According to ML-HSE06 hybrid DFT, F_O in orthorhombic HoRhO3 in Pnma (remark: further charges may be stable; 4f levels left out) has a transition level above valence band (+1/0) of 1.81 eV. According to ML-DD-RSH-CAM, S_Mg in tetragonal ordered Cd0.5Mg0.5S in I-42d (remark: further charges may be stable) has a transition level above valence band (+1/0) of 1.55 eV. At the ML-DD-RSH-CAM level, V_F in tetragonal Li2CaPbF8 in I-4 (remark: further charges may be stable) shows a transition level above valence band (+1/0) of 6.46 eV. According to ML-r²SCAN with HSE06 band edges, F_S in orthorhombic RbCu2VS4 in Ama2 (remark: further charges may be stable) has a transition level above valence band (+1/0) of 0.86 eV.